Surrogate-model predictions

ML-predicted r2SCAN+rVV10 predicts that the hexagonal FeSn(20-21)/cubic LiBr(110) interface (remark: this method failed a lab check: work of separation) has a work of separation of 0.4 J m⁻².